F22Pu3ThY2 (#147) by ML-DFT (r2SCAN) => electron effective mass m* 35 m_e
B3CCo4W4 (#6) by ML-DFT-PBEsol => E_form -0.4 eV/atom